Machine-learning estimates, not calculations

crystal; method; remark; work of separation [J/m2]
Im-3m Cr(111) on Fm-3m SrCl2(111); ML-r2SCAN+rVV10; this method failed a lab check: work of separation; 0.57
Fd-3m La2Sn2O7(100) on I41/a CaZnF4(001); ML-r2SCAN+rVV10; -; 0.98
I-42d SiO2(001) on P42/mnm Bi2MgO6(100); ML-r2SCAN+rVV10; -; 2.19
Cr3Si(111) grown on LaRu2(111); ML-r2SCAN+rVV10; -; 3.57
FePt(001) grown on TaP(001); ML-r2SCAN+rVV10; -; 4.7
Ti2GaN(0001) grown on Fe2O3(0001); ML-r2SCAN+rVV10; this method failed a lab check: work of separation; 3.91
Ni3Sn4(20-1) grown on V3B4(110); ML-r2SCAN+rVV10; -; 3.18
AlB2-type YSi2(10-11) grown on HfTe5(021); ML-r2SCAN+rVV10; -; 0.8